Values estimated by a neural network for known or invented materials:

ML-r2SCAN predicts that Hf4InPt [I422, tetragonal] has a volume of 20.8 Å³ per atom.
ML-HSEsol gives RaCa7W8O32 [P1, triclinic] a volume of 13.5 Å³ per atom.
ML-r2SCAN gives Ti8GaSi2 [C2/m, monoclinic] a volume of 16.2 Å³ per atom.
ML-PBEsol predicts that K2Bi [P6_3/mmc, hexagonal] has a volume of 39.3 Å³ per atom.